{"compound": "FeCoRhPt", "space_group": "No. 119", "method": "ML-r²SCAN", "unscreened plasma frequency [eV]": 5.75}
{"compound": "Y3Zr3NiBi2", "space_group": "No. 189", "method": "ML-r²SCAN", "unscreened plasma frequency [eV]": 2.36}
{"compound": "Y3GaAl3", "space_group": "No. 44", "method": "ML-r²SCAN", "unscreened plasma frequency [eV]": 3.26}
{"compound": "CoSi3GeTeP12", "space_group": "No. 99", "method": "ML-r²SCAN", "unscreened plasma frequency [eV]": 2.15}
{"compound": "TaTi2MnMo3", "space_group": "R3m", "method": "ML-r²SCAN", "unscreened plasma frequency [eV]": 3.57}
{"compound": "La6AsP2Co3", "space_group": "No. 12", "method": "ML-r2SCAN+rVV10", "unscreened plasma frequency [eV]": 1.62}
{"compound": "YNiAuSn", "space_group": "No. 216", "method": "ML-r²SCAN", "unscreened plasma frequency [eV]": 4.95}
{"compound": "Ta3CrIn15Ir8", "space_group": "No. 6", "method": "ML-r²SCAN", "unscreened plasma frequency [eV]": 2.36}
{"compound": "Ba3In4Ga", "space_group": "Cmcm", "method": "ML-r²SCAN", "unscreened plasma frequency [eV]": 1.97}
{"compound": "Ti4CrC5", "space_group": "No. 166", "method": "ML-r²SCAN", "unscreened plasma frequency [eV]": 2.91}
{"compound": "SrLaMg", "space_group": "No. 107", "method": "ML-r²SCAN", "unscreened plasma frequency [eV]": 2.41}
{"compound": "Ca4Mg3In3Cu8", "space_group": "No. 59", "method": "ML-r²SCAN", "unscreened plasma frequency [eV]": 4.04}
{"compound": "Sc3N", "space_group": "No. 71", "method": "ML-r²SCAN", "unscreened plasma frequency [eV]": 2.67}
{"compound": "KRhPaS3", "space_group": "No. 63", "method": "ML-r²SCAN", "unscreened plasma frequency ω_p from the r²SCAN functional [eV]": 1.68}
{"compound": "Ca3Mg12Sc3In2", "space_group": "No. 156", "method": "ML-r²SCAN", "unscreened plasma frequency [eV]": 2.83}
{"compound": "FePd4", "space_group": "No. 71", "method": "ML-r²SCAN", "unscreened plasma frequency [eV]": 5.40}